These calculated values have been blurred a little, so none is exact

formula	space group	case	theory	remark	result
monoclinic HfO2	P21/c	S_O-Ta_Hf complex	approximate HSE06	the host may rearrange around S_O–Ta_Hf(+7); S_O–Ta_Hf(+7) may not be converged; S_O–Ta_Hf(+5) may not be converged; the host may rearrange around S_O–Ta_Hf(+5); a level of S_O–Ta_Hf may be missing	charge transition level (+7/+5) below the conduction band minimum 4.92 eV
Hf0.5Zr0.5O2 in hafnia's polar orthorhombic form, with Hf and Zr in alternate (001) planes	-	W_Hf substitutional defect adjacent to Y on the Zr sublattice	approximate HSE06	-	binding energy of the 0 complex 0.47 eV
bixbyite Sc2O3	-	substitutional Si on the Sc site as a nearest neighbour of Zr substituting for Sc	approximate HSE06	-	location of ε(-1/-2) above the valence band edge 5.43 eV
GaP	-	0 state of the Co interstitial, zinc-blende, unpaired electrons: 1	approximate HSE06	The search reached its limit of time before it had tried every likely hop, so a lower path is likelier than usual	migration barrier (in all three dimensions) 0.19 eV
3C-SiC	-	nearest-neighbour pair of the H interstitial and substitutional B on the C site	approximate HSE06	-	(+1/0) level measured from the valence band maximum -0.09 eV
α-Al2O3	R-3c	magnesium atom occupying an aluminum site next to interstitial hydrogen	approximate HSE06	-	pair binding energy at total charge -2 -0.48 eV
quartz-type GeO2	-	substitutional F on the O sublattice next to N on the O site	approximate HSE06	F_O–N_O(0) has rearranged away from the named sites	binding energy with pair and constituents neutral 4.06 eV
YOF	R-3m	interstitial B diffusion, rhombohedral, charge +3	approximate r2SCAN	In r2SCAN a form with the displaced host atom further from the guest, or the host further rearranged, lies up to 0.2 eV below the lowest compact form; In r2SCAN the search met a form with two or more host atoms on other elements' sites, 1.2 eV under the path's top	migration barrier (within the (0 0 1) plane) 0.54 eV
zinc-blende GaAs	-	nearest-neighbor pair of a V_Ga vacancy and Mg in place of one Ga atom	approximate HSE06	Mg_Ga–v_Ga can rearrange into a lower defect	position of the -3/-4 level above the VBM 1.19 eV
β-Si3N4	-	C on Si's site next to Hf on Si's site	approximate HSE06	-	ε(0/-1) above the valence band maximum 3.41 eV
h-BN	P63/mmc	Al on B's site next to B on N's site	approximate HSE06	-	E(0/-1) − E_VBM 3.64 eV
zinc-blende SiGe	F-43m	nearest-neighbor pair of a F interstitial and interstitial F, an ordered alloy	approximate HSE06	F_i–F_i(0) can rearrange into a lower defect; F_i(+1) can rearrange into a lower defect; F_i can rearrange into a lower defect	complex binding energy, F_i(-1) + F_i(+1) → F_i–F_i(0) 1.73 eV
CuAu-type InGaAs2	-	Sn_In-V_In complex, an ordered alloy	approximate HSE06	Sn_In–v_In can rearrange into a lower defect	transition level above valence band (0/-1) -0.11 eV
diamond (C)	-	B on C's site next to a vacancy of C	approximate HSE06	-	energy of the -1/-2 transition above the valence band top 4.47 eV
monoclinic ZrO2	P21/c	Ge substituting for Zr paired with Si on the Zr site	approximate HSE06	-	energy released by the reaction Ge_Zr(-2) + Si_Zr(0) → Ge_Zr–Si_Zr(-2) 0.98 eV